Estimates for ideal, clean interfaces

Calculations on TiS$_{2}$ (0001) covered by IrO$_{2}$ (101) with surrogate r²SCAN+rVV10 (remark: this method failed a lab check: work of separation) yield a work of separation W$_{sep}$ of 0.4 J m-2.

With surrogate r²SCAN+rVV10, we obtain for PtIn$_{2}$ (110) covered by In (110) a work of separation W$_{sep}$ of 1.5 J m-2.

With surrogate r²SCAN+rVV10, we obtain for Fm-3m Cu(110) on P4/mmm TiAlN2(110) [rock salt (100)] a work of separation W$_{sep}$ of 1.8 J m-2.

With surrogate r²SCAN+rVV10, we obtain for hexagonal GaN (11$\bar{2}$0) covered by NbIr (100) (remark: this method failed a lab check: work of separation) a work of separation W$_{sep}$ of 3 J m-2.

With surrogate r²SCAN+rVV10, we obtain for LaBi (100) covered by TaB (010) a work of separation W$_{sep}$ of 2.4 J m-2.

With surrogate r²SCAN+rVV10, we obtain for Ru (10$\bar{1}$0) covered by Mo$_{2}$N (100) a work of separation W$_{sep}$ of 4.5 J m-2.

Calculations on Im-3m Fe(110) on P42/mnm MgH2(110) with surrogate r²SCAN+rVV10 (remark: this method failed a lab check: work of separation) yield a work of separation W$_{sep}$ of 2.3 J m-2.

With surrogate r²SCAN+rVV10, we obtain for Pnnm NiSb2(010) on Pm-3m ZrIr3(100) a work of separation W$_{sep}$ of 3.1 J m-2.

With surrogate r²SCAN+rVV10, we obtain for BeTe (110) covered by W$_{2}$B (001) (remark: this method failed a lab check: work of separation) a work of separation W$_{sep}$ of 2.4 J m-2.

Calculations on ZrH$_{2}$ (101) covered by Ti$_{3}$AlN (111) with surrogate r²SCAN+rVV10 yield a work of separation W$_{sep}$ of 3.1 J m-2.

Calculations on Ba$_{3}$P$_{4}$ (110) covered by ZrAl$_{3}$ (001) with surrogate r²SCAN+rVV10 (remark: this method failed a lab check: work of separation) yield a work of separation W$_{sep}$ of 1.1 J m-2.

With surrogate r²SCAN+rVV10, we obtain for Imm2 Cu2SnTe3(121) on R-3m RbLaS2(0001) (remark: this method failed a lab check: work of separation) a work of separation W$_{sep}$ of 0.3 J m-2.